Estimates, from a fitted model

NdAl3C3 exhibits an ML-estimated elastic modulus of 226 GPa.